These notes report only estimates from a machine-learned model of what the named methods would give, not calculations or measurements. Some random noise has been added.

For Cr(110) on Ta2C(0001) (anti-CdI2 type) with 9.8 atoms/nm² of boron between them (remark: not checked against measurements), we find the ML-estimated r2SCAN meta-GGA interfacial work of separation to be 5.9 J/m2.
For the relaxed work of separation (impurity left on the energetically preferred surface) of an overlayer of Ta(110) on MoSi2(001) (molybdenum disilicide type) with magnesium at 5.4 atoms per nm² at the buried interface (remark: this method has passed no lab check, and failed one on pairs that react), ML-estimated r²SCAN+rVV10 yields about 3.48 J/m2.
In the case of TiN(001)/YF3(010) (β-YF3 type) with oxygen impurities at 1.3e15 cm⁻² between film and substrate (remark: not checked against measurements), the relaxed separation work (lower of the values for leaving the impurity on the film or on the substrate) from ML-estimated r2SCAN meta-GGA is 0.0 J/m2.
ML-estimated r2SCAN meta-GGA | the RuAl(110)/YB2(10-11) (aluminium diboride type) interface with 1.1e15 oxygen atoms per square centimetre (remark: not checked against measurements) | work of separation (relaxed separated slabs minus the joined interface, per unit area, with the impurity on its preferred side) | 0.5 J/m2
ML-estimated r2SCAN meta-GGA predicts the relaxed work of adhesion for Al(111) on Si3N4(10-10) (β-silicon nitride structure) with 6.8e14 atoms/cm² of manganese between them (remark: not checked against measurements) to be about 2.4 J/m2.
For reference, the ML-estimated r2SCAN meta-GGA relaxed work of separation (cost per unit area of detaching the film, with the impurity on the more favourable face) for an overlayer of Ag(111) on LiAlO2(100) (γ-LiAlO2 type) with an amount of hydrogen equivalent to 0.44 ML at the buried interface (remark: not checked against measurements) is 0.02 J/m2.
According to ML-estimated r2SCAN meta-GGA, the impurity-modified work of separation for Mo(110) bonded to HfO2(001) (tetragonal zirconia structure) with oxygen impurities at 4.7e14 cm⁻² in between (remark: not checked against measurements) equals 1.8 J/m2.
In this work, the interfacial work of separation for the Rh(001)/ZnGa2O4(001) (spinel type) interface after the addition of 5.8 atoms of hydrogen per square nanometre (remark: not checked against measurements) at the ML-estimated r2SCAN meta-GGA level is about 0.8 J/m2.
For an overlayer of Re(0001) on Mo2N(001) (anti-anatase type) with fluorine at a dose of 8.9e14 cm^-2 at the buried interface (remark: not checked against measurements), ML-estimated r2SCAN meta-GGA gives the relaxed work of separation as 0.9 J/m2.
The ML-estimated r2SCAN meta-GGA result for the relaxed interfacial work of separation of Ag(111) bonded to Ni2Si(210) (Co2Si type) with oxygen at 1.00 monolayer coverage in between (remark: not checked against measurements) is about 0.56 J/m2.
Within ML-estimated r2SCAN meta-GGA, the relaxed separation energy per unit area for the Ga(010)/WSi2(001) (molybdenum disilicide type) stack with fluorine at a dose of 8.7e14 cm^-2 between the layers (remark: not checked against measurements) comes to 0.3 J/m2.
Entry for an interface holding 6.7 fluorine atoms per square nanometre between NiAl(110) and HfSi2(101) (C49 type) (remark: not checked against measurements): ML-estimated r2SCAN meta-GGA relaxed separation work (lower of the values for leaving the impurity on the film or on the substrate) = 1.02 J/m2.
Within the ML-estimated r²SCAN+rVV10 approximation, the relaxed work of separation (cost per unit area of detaching the film, with the impurity on the more favourable face) for the interface between Ni(111) and Y2O3(110) (bixbyite type) containing 6.3 atoms of carbon per square nanometre (remark: this method failed a lab check: a work of adhesion's change between two substrates) takes the value about 1.41 J/m2.
ML-estimated r²SCAN+rVV10 separation energy per unit area (after relaxation, impurity kept on the side that minimizes the energy) for Pd-ended PdCoO2(0001) (delafossite type) coated with Mo(110), with a sheet density of 1.0e15 oxygen atoms per cm² at the boundary (remark: this method has passed no lab check, and failed one on pairs that react): 2.2 J/m2.
